Surrogate-model predictions

Co₂Al₉(101)/Rb₂PbCl₆(111) | estimated r²SCAN+rVV10 (remark: this method failed a lab check: work of separation) | work of separation 1.75 J/m²
Ag(100)/Ag₂SeO₄(001) | estimated r²SCAN+rVV10 (remark: this method failed a lab check: work of separation) | work of separation 1.22 J/m²
Sc₂C(011̄1)/LaMg(100) | estimated r²SCAN+rVV10 | work of separation 1.45 J/m²
BaAgP(101̄0)/FeSi(100) | estimated r²SCAN+rVV10 | work of separation 1.57 J/m²
Ta(100)/BaAg₅(112̄1) | estimated r²SCAN+rVV10 | work of separation 2.46 J/m²
YSi(010)/Fe₂B(211) | estimated r²SCAN+rVV10 | work of separation 2.37 J/m²
I4/mcm CoSn2(101) on P6322 Ni3N(10-11) | estimated r²SCAN+rVV10 | work of separation 3.45 J/m²
F-43m LiAlGe(110) on F-43m BAs(110) | estimated r²SCAN+rVV10 | work of separation 1.23 J/m²